Learned estimates of DFT results for real and hypothetical materials.

* a-Si₂₈As₁₇Te₃₁Se₂₄: ML-r2SCAN+rVV10 (remark: a learned potential made the glass) mass density 4.09 g/cm3
* triclinic Sb₂AuF₁₂ (P-1): ML-r2SCAN+rVV10 CBM effective mass 25.3 m₀
* monoclinic Cs₃YPu₄ThAg₃Te₁₂ (C2/m): ML-r2SCAN+D4 G-modulus 15.5 GPa
* hexagonal FeCo₃Ni₄ (P-6m2): ML-DFT (r2SCAN) bulk modulus B0 213 GPa
* (011)-oriented orthorhombic Sc₁₆In₄IrRh surface (Immm): ML-DFT (r2SCAN) work function Φ 3.44 eV
* amorphous 54Al₂O₃·46P₂O₅: ML-r2SCAN+rVV10 (remark: a learned potential made the glass) mass density 2.61 g/cm3
* Al₀.₉₃₇₅Ga₀.₀₆₂₅As₀.₈₇₅P₀.₁₂₅/AlGaAs (Al fraction 0.1875) heterojunction, coherently strained to (001)-oriented InAs: ML-HSE06 + spin-orbit coupling (remark: this method failed a lab check) VBO (Al₀.₉₃₇₅Ga₀.₀₆₂₅As₀.₈₇₅P₀.₁₂₅ relative to Al₀.₁₈₇₅Ga₀.₈₁₂₅As) -0.41 eV
* (141)-oriented orthorhombic Hf₃Pd₄Zn₄ surface (Immm): ML-DFT (r2SCAN) specific surface energy 1.57 J/m2
* tetragonal Cu₅Ni₄H₂Pd₇ (P4/mmm): ML-PBEsol + spin-orbit coupling room-temperature resistivity 9.0 micro-ohm cm
* tetragonal Mg₃Zr₂VO₆ (P4/nmm): ML-DFT (r2SCAN) G-modulus 120 GPa
* tetragonal CaCr₆Sn (I4/mmm): ML-DFT (r2SCAN) predicted VBM–CBM gap 0.00 eV
* (001)-oriented monoclinic Cd₂ZnAlSi₂As₅S surface (C2/c): ML-DFT (r2SCAN) specific surface energy 0.63 J/m2
* Co₇₆Ta₁₅Fe₉ metallic glass: ML-DFT (r2SCAN) (remark: a learned potential made the glass; the modulus is about 15% above a fully relaxed glass's) E 167 GPa
* monoclinic MgBeAl₂Si₂N₆ (Cm), H at an interstitial site (Hᵢ): an ML model of the study of a defect (r2SCAN, against HSE06's band edges) (remark: further charges may be stable) defect formation energy (DFE) with EF at the center of the band gap, under defect-favoring growth conditions 1.87 eV
* Sn in the Ag matrix (T = 700 K): ML-DFT (r2SCAN) free energy of grain boundary segregation -0.14 eV
* cubic CaO (Fm-3m), Cl-on-O substitution (Cl_O), at the allowed chemical potentials that minimize its formation energy: ML-r2SCAN with HSE06 band edges (remark: further charges may be stable) energy of defect formation with the Fermi level at the gap centre 0.25 eV